Surrogate-model predictions for known or invented materials (not calculations)

| Formula | Space group | Theory | Enthalpy of formation [eV atom⁻¹] |
|---|---|---|---|
| LiTi5O4 | P-31m | ML-r2SCAN+rVV10 | -2.34 |